| compound | space group | case | method | result |
|---|---|---|---|---|
| FeMnGa4Al2 | No. 123 | (101) face | ML-r2SCAN | tensile surface stress τ averaged over in-plane directions 1.21 N/m |
| Sr3HfGaCu2Sn2 | No. 187 | - | ML-r2SCAN | electronic DOS g(EF) 0.455 per eV per atom |